compound	symmetry	functional	volume-normalized absorption cross section of a small nanosphere in water (400–700 nm) [μm²/μm³]
Rh2 Sn1 Zn1	P4/mmm, #123	ML-r²SCAN	17.1
Al1 Ca1 In1	P4/nmm, #129	ML-r²SCAN	11.0
Ga1 Te4	P4/mcc, #124	ML-r²SCAN+rVV10	12.2
Ca1 In6 Os3 Pt5	P$\bar{6}$m2, #187	ML-r²SCAN	16.8
Mg1 Sn2 Ti1	P4/mmm, #123	ML-r²SCAN	12.1
Ag7 Cu6 Ni14 Sc9	R$\bar{3}$m, #166	ML-r²SCAN	18.2
Pd2 Si2 Zr1	I4/mmm, #139	ML-r²SCAN	17.4
Zr2V3Mo	R-3m	ML-r²SCAN	10.2
Tl2ZrAs3	I4/mmm	ML-r²SCAN	12.5
Ge4 Ir1 Pd3	Pm, #6	ML-r²SCAN	12.2
Cr1 Pd1 Pt1 Ti2	P4/mmm, #123	ML-r²SCAN	11.8
Hf2CaNiRh2Al3	Amm2	ML-r²SCAN	15.1
Sc6Bi5Sb	C2/m	ML-r²SCAN+rVV10	11.8
Ra2 Sb1 Zn8	C2/m, #12	ML-r²SCAN	14.3
Co3 Ni3 Te8	R$\bar{3}$m, #166	ML-r²SCAN	18.4
La1 Sc4 Sn2	P4$_2$/mnm, #136	ML-r²SCAN	18.0